crystal; space group; method; density of states at the Fermi level [per eV per atom]
Bi2RhSn2; C2/m; ML-DFT-r2SCAN; 0.397
La5Ni8Pd8; C2/m; ML-DFT-r2SCAN; 0.572
ZrNb3Cr8; P3m1; ML-DFT-r2SCAN; 0.69
Ni3Rh2AgGa4Nb; P4/nmm; ML-DFT-r2SCAN; 0.420